# A fitted model's guesses for real and hypothetical materials

When rhombohedral BaTiF6 (11-20) with a cubic VN (100) overlayer is calculated with ML-r2SCAN+rVV10 (remark: this method failed a lab check), the interfacial work of separation is 0.58 J/m^2.
We ran ML-r2SCAN+rVV10 on hexagonal HfB2 (11-20) with an orthorhombic Ti9Se2 (010) overlayer (remark: this method failed a lab check) and found that its interfacial work of separation is 3.44 J/m^2.
We ran ML-r2SCAN+rVV10 on cubic HfC (100) with a tetragonal ZrSiS (001) overlayer (remark: this method failed a lab check) and found that its interfacial work of separation is 0.67 J/m^2.
We ran ML-r2SCAN+rVV10 on hexagonal AlN (10-10) with a hexagonal LaCu2 (0001) overlayer (remark: this method failed a lab check) and found that its interfacial work of separation is 2.14 J/m^2.
We ran ML-r2SCAN+rVV10 on tetragonal SrHCl (001) with a face-centered cubic Ag (110) overlayer (remark: this method failed a lab check) and found that its interfacial work of separation is 0.44 J/m^2.
We ran ML-r2SCAN+rVV10 on tetragonal PtS (101) with a cubic GaAs (110) overlayer (remark: this method failed a lab check) and found that its interfacial work of separation is 1.07 J/m^2.
When tetragonal InGaAs2 (100) [zincblende (110)] with a rhombohedral BaSiF6 (10-10) overlayer is calculated with ML-r2SCAN+rVV10 (remark: this method failed a lab check), the interfacial work of separation is 0.31 J/m^2.
We ran ML-r2SCAN+rVV10 on InSe (0001) (P6_3/mmc) with a hexagonal VB2 (10-12) overlayer (remark: this method failed a lab check) and found that its interfacial work of separation is 1.39 J/m^2.
We ran ML-r2SCAN+rVV10 on rhombohedral Bi2Te3 (0001) with a CsCl-type HoHg (110) overlayer (remark: this method failed a lab check) and found that its interfacial work of separation is 1.32 J/m^2.
We ran ML-r2SCAN+rVV10 on Fm-3m Ag(111) on Cmc21 BaZnF4(010) (remark: this method failed a lab check) and found that its interfacial work of separation is 0.45 J/m^2.
When orthorhombic SrZnO2 (001) with a rhombohedral MgAl2Se4 (0001) overlayer, coincidence cell 2 is calculated with ML-r2SCAN+rVV10 (remark: this method failed a lab check), the interfacial work of separation is 0.36 J/m^2.
We ran ML-r2SCAN+rVV10 on I41/a CaZnF4(101) on Pm-3m ZrRh3(110) (remark: this method failed a lab check) and found that its interfacial work of separation is 2.06 J/m^2.